A fitted model's guesses for materials that may not exist:

Tl3CeF7 (Cm, No. 8) by ML-r²SCAN -> static dielectric constant 19.3
aluminium oxyfluoride (AlOF) (P4/nmm, No. 129) by ML-r²SCAN -> static dielectric constant 7.6
Zr3SnO8 (P1, No. 1) by ML-r²SCAN -> static dielectric constant 21.2
Cs2Sr2BiAsO6 (P21, No. 4) by ML-r²SCAN -> static dielectric constant 9.4
AlBiTe3 (R3c, No. 161) by ML-r²SCAN -> static dielectric constant 36.7
Hf3TiO8 (P-43m, No. 215) by ML-r²SCAN -> static dielectric constant 29.6
TiTa2O7 (R-3c) by ML-r²SCAN -> static dielectric constant 73
Na3Cd2Fe2SbO10 (P2/c, No. 13) by ML-r2SCAN+U and HSE06 -> static dielectric constant 13.4
copper sulphate (CuSO4) (P-1, No. 2) by ML-r2SCAN+U+rVV10, with HSE06's ε∞ -> static dielectric constant 6.30
La2GaScO6 (R-3, No. 148) by ML-r²SCAN -> static dielectric constant 33.4
Mg3Si2As4 (C2/c, No. 15) by ML-r2SCAN and r2SCAN+rVV10 -> static dielectric constant 18.5
Bi25GaO39 (P1, No. 1) by ML-r2SCAN+U, with HSE06's ε∞ -> static dielectric constant 43.6
LuAl3In2Hg3S12 (P-1, No. 2) by ML-r2SCAN and r2SCAN+rVV10 -> static dielectric constant 13.3
YBiO4 (P21/c, No. 14) by ML-r2SCANh -> static dielectric constant 18.9
C2H7GdO8S (P-1, No. 2) by ML-r2SCAN+rVV10 and HSE06 -> static dielectric constant 5.98
K3InSe3 (Fm-3, No. 202) by ML-r2SCAN and r2SCAN+rVV10 -> static dielectric constant 6.7